SrPd₂In₂ (No. 139) by ML-r2SCAN meta-GGA -> formation energy -0.66 eV atom⁻¹
K₂Cu₃S₂F (No. 166) by ML-r2SCAN+rVV10 -> average electron effective mass 0.47 m_0
InCu₃Si₂AgAu₂ (No. 164) by ML-r2SCAN meta-GGA -> bulk elastic modulus 111 GPa
Re₅Si₃ (No. 140) by ML-r2SCAN meta-GGA -> plasma frequency 2.83 eV